According to ML-r2SCAN+rVV10 with HSE06 band edges, the PbSe(110)/Bi₂Te₃(0001) interface has an Ev(PbSe) - Ev(Bi₂Te₃) of 0.69 eV.
According to ML-HSE06, substitutional tin on the indium site in In₃AlO₆ (#148) (remark: further charges may be stable) has a (+/0) defect level above the top of the valence band of 3.34 eV.
According to ML-r2SCAN+rVV10, amorphous Al47Ba28Mg25 oxynitride with 20% N (remark: a learned potential made the glass) has a density of 3.99 g/cc.
According to ML-r²SCAN, SiCN₂ (#31) has a heat of formation of -0.31 eV/atom.